ML-r2SCAN shifted to the HSE06 gap predicts that In$_3$Na$_3$O$_8$Te (R$\bar{3}$m, no. 166) has a direct absorption onset at α = 1 μm⁻¹ of 3.44 eV.
ML-r2SCAN+rVV10 shifted to the HSE06 gap gives Rb2BaS2 (P21/c) a direct absorption onset at α = 1 μm⁻¹ of 3.61 eV.
ML-r2SCAN shifted to the HSE06 gap predicts that O$_6$P$_2$Sr (C2/c, no. 15) has a direct absorption onset at α = 1 μm⁻¹ of 8.19 eV.
ML-r2SCAN shifted to the HSE06 gap gives Ba$_6$Hf$_2$MnO$_{12}$ (I4$_1$/a, no. 88) a direct absorption onset at α = 1 μm⁻¹ of 3.47 eV.
ML-r2SCAN+U shifted to the HSE06 gap predicts that CoHfF6 (C2/m) has a direct absorption onset at α = 1 μm⁻¹ of 6.15 eV.
ML-r2SCAN shifted to the HSE06 gap gives SrSnV2WO11 (Pc) a direct absorption onset at α = 1 μm⁻¹ of 4.33 eV.
ML-r2SCAN+rVV10 shifted to the HSE06 gap predicts that AuBFrS$_4$Y (P4mm, no. 99) has a direct absorption onset at α = 1 μm⁻¹ of 2.86 eV.
ML-r2SCAN+U shifted to the HSE06 gap gives K2NiU3O11 (R-3c) a direct absorption onset at α = 1 μm⁻¹ of 3.78 eV.
ML-r2SCAN+rVV10 shifted to the HSE06 gap predicts that C$_{13}$H$_9$IN$_2$S$_2$ (P2$_1$, no. 4) has a direct absorption onset at α = 1 μm⁻¹ of 3.50 eV.
ML-r2SCAN shifted to the HSE06 gap gives Y3BO6 (Cmc21) a direct absorption onset at α = 1 μm⁻¹ of 6.42 eV.
ML-r2SCAN+rVV10 shifted to the HSE06 gap gives As$_2$Fr (C2/m, no. 12) a direct absorption onset at α = 1 μm⁻¹ of 1.51 eV.
ML-r2SCAN+rVV10 shifted to the HSE06 gap predicts that InSc7Sb8 (F-43m) has a direct absorption onset at α = 1 μm⁻¹ of 1.19 eV.
ML-r2SCAN+rVV10 shifted to the HSE06 gap predicts that H$_{13}$La$_6$NO$_3$ (P$\bar{1}$, no. 2) has a direct absorption onset at α = 1 μm⁻¹ of 3.51 eV.
ML-r2SCAN+rVV10 shifted to the HSE06 gap gives Br$_8$Sc$_2$Sn (P4$_2$/nmc, no. 137) a direct absorption onset at α = 1 μm⁻¹ of 3.46 eV.
ML-r2SCAN shifted to the HSE06 gap gives K2DyYO4 (P2/m) a direct absorption onset at α = 1 μm⁻¹ of 5.61 eV.
ML-r2SCAN+rVV10 shifted to the HSE06 gap predicts that Br$_3$Cl$_8$Sb (P$\bar{1}$, no. 2) has a direct absorption onset at α = 1 μm⁻¹ of 2.79 eV.